Surrogate-model predictions

With ML-estimated r²SCAN+rVV10, we obtain for I41/amd BaCu2O2(001) on Pnma SrSnO3(010) a W_sep of 2.65 J/m².
Calculations on cubic LuMg(100) deposited on orthorhombic ZnSiN2(010) with ML-estimated r²SCAN+rVV10 (remark: this method failed a lab check: work of separation) yield a W_sep of 3.64 J/m².
Calculations on cubic CaF2(111) deposited on cubic ZnSe(111)B with ML-estimated r²SCAN+rVV10 yield a W_sep of 0.59 J/m².
Calculations on cubic BaNbO3(100) deposited on tetragonal TiAl(001) with ML-estimated r²SCAN+rVV10 yield a W_sep of 4.06 J/m².
With ML-estimated r²SCAN+rVV10, we obtain for hexagonal NdGa2(10-12) deposited on orthorhombic LaOS(201) (remark: this method failed a lab check: work of separation) a W_sep of 1.87 J/m².
Calculations on Im-3m Na(100) on P4/nmm BaHI(001) with ML-estimated r²SCAN+rVV10 (remark: this method failed a lab check: work of separation) yield a W_sep of 0.15 J/m².
With ML-estimated r²SCAN+rVV10, we obtain for Fm-3m Ag(100) on Im-3m Fe(111) a W_sep of 2.38 J/m².
Calculations on cubic NbN(100) deposited on hexagonal SrCuAs(10-10) with ML-estimated r²SCAN+rVV10 (remark: this method failed a lab check: work of separation) yield a W_sep of 1.22 J/m².
Calculations on orthorhombic YCuS2(100) deposited on tetragonal K2MgH4(001) with ML-estimated r²SCAN+rVV10 yield a W_sep of 0.35 J/m².
With ML-estimated r²SCAN+rVV10, we obtain for I4/mmm TaNi2(001) on R-3 Mo3Te4(10-11) a W_sep of 2.2 J/m².
Calculations on hexagonal Co(10-10) deposited on orthorhombic SiSe2(110) with ML-estimated r²SCAN+rVV10 (remark: this method failed a lab check: work of separation) yield a W_sep of 0.8 J/m².
With ML-estimated r²SCAN+rVV10, we obtain for cubic LuS(100) deposited on hexagonal HfB2(11-20) a W_sep of 2.58 J/m².
Calculations on P21/m TaSe3(10-1) on Pnma PtSi(100) with ML-estimated r²SCAN+rVV10 yield a W_sep of 0.68 J/m².
With ML-estimated r²SCAN+rVV10, we obtain for face-centered cubic Pd(111) deposited on D8m W5Si3(100) a W_sep of 3.99 J/m².
With ML-estimated r²SCAN+rVV10, we obtain for Fm-3m Cu(111) on P-3m1 MgAl2C2(0001) (remark: this method failed a lab check: work of separation) a W_sep of 2.03 J/m².
With ML-estimated r²SCAN+rVV10, we obtain for the La-ended La2SiO5(010) (X1 oxyorthosilicate structure)–RuAl(110) interface (remark: this method failed a lab check: a work of adhesion's change between two substrates) a W_sep of 1.19 J/m².